Learned estimates of DFT results for materials that may not exist (not calculations)

We ran ML-r2SCAN with HSE06 band edges on Zr on Sc's site in Sc4C3 (space group I-43d) (remark: further charges may be stable) and found that its transition level ε(0/+) measured from the VBM is 0.99 eV.
When Se_{Rb} in rubidium potassium selenide RbKSe3 (space group Cmc2_1) is calculated with ML-HSE06 (remark: further charges may be stable), the transition level ε(0/+) measured from the VBM is 0.60 eV.
We ran ML-HSE06 on Si_{Ga} in Zn2GaPN4 (space group I-4) (remark: further charges may be stable) and found that its transition level ε(0/+) measured from the VBM is 3.89 eV.
We ran ML-r2SCAN with HSE06 band edges on O on As's site in Y2ZnBAsO3 (space group P63/mmc) (remark: further charges may be stable) and found that its transition level ε(0/+) measured from the VBM is 0.82 eV.
When Ag on Pr's site in ZnInPrO4 (space group Cmcm) is calculated with ML-HSE06 (remark: further charges may be stable; 4f levels left out), the transition level ε(0/+) measured from the VBM is 0.07 eV.
We ran ML-DD-RSH-CAM on Li_{Sr} in strontium calcium oxide SrCa4O5 (space group C2/m) (remark: further charges may be stable) and found that its transition level ε(0/+) measured from the VBM is 1.20 eV.
We ran ML-HSE06 on C on P's site in BP (space group F-43m) (remark: further charges may be stable) and found that its transition level ε(0/+) measured from the VBM is 0.01 eV.
We ran ML-HSE06 on N_{O} in Cs2C2O4 (space group P2_1/c) (remark: further charges may be stable) and found that its transition level ε(0/+) measured from the VBM is 2.60 eV.
When Ag_{Hg} in silver mercury aluminum telluride AgHg2AlTe4 (space group I-4) is calculated with ML-r2SCAN+rVV10 with HSE06 band edges (remark: further charges may be stable), the transition level ε(0/+) measured from the VBM is 0.01 eV.
When Al on Sb's site in KSbH2Cl8 (space group P-1) is calculated with ML-r2SCAN+rVV10 with HSE06 band edges (remark: further charges may be stable), the transition level ε(0/+) measured from the VBM is 1.14 eV.
When P vacancy in Li2AsP (space group I23) is calculated with ML-r2SCAN with HSE06 band edges (remark: further charges may be stable), the transition level ε(0/+) measured from the VBM is 0.79 eV.
When dysprosium on the gold site in Au$_{2}$O$_{3}$ (space group Fdd2, No. 43) is calculated with ML-r2SCAN with HSE06 band edges (remark: further charges may be stable; 4f levels left out), the transition level ε(0/+) measured from the VBM is 0.54 eV.
We ran ML-HSE06 on F_{S} in LaPS4 (space group I4_1/acd) (remark: further charges may be stable) and found that its transition level ε(0/+) measured from the VBM is 1.82 eV.
We ran ML-r2SCAN with HSE06 band edges on C_{N} in SrWON2 (space group P1) (remark: further charges may be stable) and found that its transition level ε(0/+) measured from the VBM is 0.07 eV.
We ran ML-HSE06 on O on F's site in Cs2LiAl3F12 (space group R-3m) (remark: further charges may be stable) and found that its transition level ε(0/+) measured from the VBM is 1.52 eV.
When W_{Sb} in BiSb3O9 (space group P2_1/m) is calculated with ML-HSE06 (remark: further charges may be stable), the transition level ε(0/+) measured from the VBM is 3.16 eV.